Task: estimate the ML-r²SCAN+D4 result for Mn3BTe2 [No. 63].
Answer: absolute spin polarisation at the Fermi level 1.1 %

Task: estimate the ML-r²SCAN result for SrNiSi [No. 62].
Answer: absolute spin polarisation at the Fermi level 2.8 %

Q: What does ML-r²SCAN give for Ti3Mn3Co4N2 [P2]?
A: The absolute spin polarisation at the Fermi level is 23.2 %.

Task: estimate the ML-r²SCAN result for Fe3Al2O2N [No. 164].
Answer: absolute spin polarisation at the Fermi level 12.2 %

Q: What does ML-r²SCAN give for Ce3Pt8Au [R3m]?
A: The absolute spin polarisation at the Fermi level is 32.3 %.

Task: estimate the ML-r²SCAN result for TaCr2Te2 [No. 166].
Answer: absolute spin polarisation at the Fermi level 1.4 %

Q: What does ML-r²SCAN+U+rVV10 give for Cs2Cu3S4 [No. 12]?
A: The absolute spin polarisation at the Fermi level is 4.6 %.

Task: estimate the ML-r²SCAN+rVV10 result for Y7Mg3Co3C4 [Pmm2].
Answer: absolute spin polarisation at the Fermi level 0.6 %